- CaMg7Zn4Se12 (calcium magnesium zinc selenide) (Cc, #9): ML-DFT-r2SCAN frequency of the highest longitudinal optical (LO) mode at the Γ point 337 1/cm